# Learned estimates of DFT results for possibly hypothetical materials (not first-principles results)

According to ML-r2SCAN+rVV10, non-crystalline silicon boron zirconium oxide (Si0.66B0.28Zr0.06O1.86) (remark: a learned potential made the glass) has a mass density of 2.28 g cm⁻³.
According to ML-r2SCAN+rVV10 with HSE06 band edges, a film of cubic Ba3SnO(100) on orthorhombic Sc2S3(001) (remark: this method failed a lab check) has a Φ_Bn of 0.13 eV.
According to an ML model of a dielectric-dependent hybrid + spin-orbit coupling, β-Al0.75Ga1.25O3/β-Al0.75In0.25GaO3 on β-Al1.5In0.25Ga0.25O3(−201) (remark: this method failed a lab check) has a conduction band offset E_c(β-Al0.75In0.25GaO3) − E_c(β-Al0.75Ga1.25O3) of -0.09 eV.
At the ML-r2SCAN on a learned potential's paths level, Ca vacancy hopping in NbCa3O5 in P63/mmc, #194 (path: the easiest) shows a migration barrier of 1.11 eV.
At the ML-r2SCAN with HSE06's shift level, non-crystalline silicon aluminum strontium oxide (Si0.5Al0.38Sr0.12O1.69) (remark: a learned potential made the glass; this method failed a lab check) shows an estimated Tauc optical gap of 6.42 eV.
According to ML-r2SCAN+rVV10, the interface between Ag(001) and BN(110) (zinc blende structure) (remark: this method failed a lab check) has a reversible work per unit area to separate the interface into two free surfaces of 0.65 J/m2.
At the ML-r2SCAN+rVV10 level, body-centered cubic Li(110)/cubic MgAl2O4(100) (remark: this method failed a lab check) shows a work per unit area to separate the interface into two free surfaces of 2.21 J/m2.
At the ML-r²SCAN level, Rb3Ba6Ta10Cl3O31 in P4/mmm shows a clamped-ion permittivity ε_∞ computed with the r2SCAN functional of 4.15.
According to ML-r²SCAN, HfSrTe3 in Pnma, #62 (remark: without LO-TO splitting) has a highest phonon wavenumber at q = 0 (without LO–TO splitting) of 188 cm^-1.
According to ML-HSE, CaZn4Ag4Ge8Pd in I4/mmm, #139 has an estimated energy gap of 0.00 eV.
At the ML-r²SCAN level, Rh8Mg3La3 in Immm, #71 shows a heat of formation of -0.57 eV/atom.
At the ML-r²SCAN level, an isolated Mo impurity in indium (In) in I4/mmm, #139 shows a heat of solution ΔH_sol from the pure element of 2.15 eV.
According to ML-r²SCAN, TiWB in P-62m, #189 has an estimated energy gap of 0.00 eV.
At the ML-r2SCAN+U level, the (10-11) face of Ti3MnO8 in P63mc, #186 (from the bulk band edges) shows a valence band maximum below the vacuum level of 7.48 eV.
According to ML-r2SCAN+rVV10, Ga2Te8Mo2Pd5 in P63mc has an estimated energy gap of 0.00 eV.
At the ML-r²SCAN level, Ga3Li3Ge in R3m, #160 shows a G-modulus of 40.5 GPa.
According to ML-HSE06 + spin-orbit coupling, GaAs/Al0.25Ga0.75As0.625P0.375, strained to AlP (001) (remark: this method failed a lab check) has a valence band offset E_v(GaAs) − E_v(Al0.25Ga0.75As0.625P0.375) of 0.39 eV.
At the ML-HSE level, BiNi2AlO6 in R3 shows a high-frequency dielectric constant ε_∞ of 5.02.
At the ML-HSE level, the (10-1) surface of C8H10K2N2Ti in C2/c (from the bulk band edges) shows a valence band maximum below the vacuum level of 5.41 eV.
According to ML-r2SCAN with HSE06's shift, non-crystalline Si-Fe-Sb (17 at.% Fe and 10 at.% Sb, balance Si) (remark: a learned potential made the glass; this method failed a lab check) has an estimated Tauc optical gap of 1.57 eV.
According to ML-r2SCAN+rVV10 with HSE06 band edges, Ca on Ag's site in CaYAgTe3 in P1 (remark: further charges may be stable) has a (0/1+) charge transition level above the VBM of 1.31 eV.
At the ML-r²SCAN level, Pd20As3P8 in P63/mcm, #193 shows a G-modulus of 29.5 GPa.
At the ML-r2SCAN+rVV10 level, Hg4Ti3B4 in P-3m1, #164 shows a G-modulus of 53 GPa.
At the ML-r²SCAN level, the (130) surface of Sr2ZrSe4 in Cmmm shows a valence band maximum below the vacuum level of 5.00 eV.
According to ML-r²SCAN, the (001) face of Ga11Ca3 in Immm, #71 has a surface energy per unit area of 0.70 J/m2.
According to ML-r²SCAN, V6Ru9Pt2Rh3W in P-1 has a G-modulus of 141 GPa.
At the ML-r²SCAN level, MgK2Ge in P-43m, #215 (remark: without LO-TO splitting) shows a highest phonon wavenumber at q = 0 (without LO–TO splitting) of 252 cm^-1.
According to ML-r2SCAN with HSE06 band edges, a vanadium substitutional on Y in Ag3Y3Sb4 in I-43d, #220 (remark: further charges may be stable) has a (1-/0) charge transition level above the VBM of 0.32 eV.
According to ML-r2SCANh, NaIr(SO4)2 in C2/m has a high-frequency dielectric constant ε_∞ of 2.92.
At the ML-r2SCAN+rVV10 level, the interface between Cd(0001) and Si-terminated V3Si(111) (A15 structure) (remark: this method failed a lab check) shows a reversible work per unit area to separate the interface into two free surfaces of 2.06 J/m2.
At the ML-r2SCAN+rVV10 with HSE06 band edges level, a film of cubic CaO(100) on monoclinic As2Se3(010) shows a valence band offset E_v(CaO) − E_v(As2Se3) of -0.24 eV.
At the ML-r²SCAN level, Ag2YbSi2 in I4/mmm, #139 shows a plasma frequency of 4.46 eV.